Output of a DFT surrogate for possibly hypothetical materials.

With ML-r2SCAN with HSE06 band edges, we obtain for V_{Fr} in francium protactinium oxide (FrPaO₃) in #221 (in the growth environment that most promotes this defect) (remark: further charges may be stable) a ΔH_f (E_F = E_VBM + E_g/2) of 0.27 eV.

With ML-r2SCAN, we obtain for the Ta₃Pt/amorphous ZrO₂ interface (remark: a learned potential made the glass) a work per unit area to separate the interface without relaxation of 3.63 J m⁻².

Calculations on Li₂La₂Mn₂Co₇W₂ in #74 with ML-r2SCAN yield a ΔE_f of 0.07 eV atom⁻¹.

With ML-r2SCAN, we obtain for cobalt tin phosphide (Co₂₀Sn₃P₆) in #225 an estimated band gap E_g of 0.00 eV.

Calculations on CsYSc₆In₂Si₆Ir₁₄ in #187 with ML-r2SCAN yield a ΔE_f of -0.93 eV atom⁻¹.

With ML-r2SCAN+rVV10, we obtain for magnesium zirconium antimonide (MgZrSb) in #139 an estimated band gap E_g of 0.00 eV.

With ML-r2SCAN, we obtain for Ge₃N₄ (germanium(IV) nitride) in #176 a ΔE_f of -0.18 eV atom⁻¹.

Calculations on YIn₃ on top of H-terminated diamond(111) with ML-r2SCAN with HSE06 band edges (remark: this method failed a lab check) yield a φ_Bn of 4.58 eV.

With an ML model of the study of adsorption in HSE06+D4 (starting from r2SCAN+rVV10's structures), we obtain for La₅Ge₂Sb (111) in #140 a sulfur adsorption energy E_ads at the HSE06-D4 level of -3.88 eV.

Calculations on CaGd₁₅Ti₁₅SiO₄₈ in #1 with ML-r2SCAN+U yield an estimated band gap E_g of 1.16 eV.

Calculations on a film of R3̄m Sr₂NBr(101̄4) on Pbam Ru₅Si₃(010) with ML-r2SCAN+rVV10 (remark: this method failed a lab check) yield a W_sep of 1.78 J m⁻².

With ML-r2SCAN, we obtain for Ba and Pt on each other's sites in BaPt2 in Fd-3m (charge: 0) a total energy change on exchanging the positions of two nearby atoms of 4.46 eV.

With ML-r2SCAN, we obtain for amorphous Zr44Fe43H13 at 2.183 g/cm³ (remark: a learned potential made the glass) a static relative permittivity ε_r of 16.2.

Calculations on amorphous Fe73P12Si15 with ML-r2SCAN (remark: a learned potential made the glass) yield a mass density of 6.87 g/cm3.

Calculations on NbPd6Zn in P4/mmm with ML-r2SCAN yield a shear modulus of elasticity of 74 GPa.

Calculations on glassy Ge₀.₂₁Si₀.₆₉As₀.₁ with ML-r2SCAN+rVV10 (remark: a learned potential made the glass) yield a mass density of 4.01 g/cm3.

With ML-r2SCAN+rVV10, we obtain for monolayer SnSe on CuZn(110) an energy per unit area to separate the interface into unrelaxed slabs of 0.96 J m⁻².

With ML-HSE06, we obtain for MgCaTa₂O₄N₂ in #4 a high-frequency dielectric constant ε_∞ of 5.33.

With ML-r2SCAN+rVV10 with HSE06 band edges, we obtain for the Fm3̄m Na₂S(110)/P4̄m2 InGaAs₂(100) [zincblende (110)] heterojunction a valence band offset of Na₂S with respect to InGaAs₂ of -2.29 eV.

With ML-r2SCAN on a learned potential's paths, we obtain for Paᵢ diffusion in lead protactinium oxide (Pb₂Pa₂O₇) in #9 (ion charge: 2, path: the easiest) a migration barrier of 1.73 eV.

With ML-PBEsol, we obtain for PbAu₁₆Be₇Ni₇AsSe₃₂ in #111 a ΔE_f of -0.21 eV atom⁻¹.

Calculations on amorphous Nb₀.₉Zr₀.₁O₂.₄₅ on a 1L MoSe₂ substrate with ML-r2SCAN with hybrid band edges (remark: a learned potential made the glass; this method failed a lab check) yield an electron barrier height of -0.05 eV.

Calculations on intermetallic SrMgGaAl₂ in #44 with ML-PBEsol yield an estimated band gap E_g of 0.00 eV.

With ML-r2SCAN+rVV10, we obtain for P63/mmc Nb4AlC3(0001) on P21/m HfS3(001) (remark: this method failed a lab check) a W_sep of 3.01 J m⁻².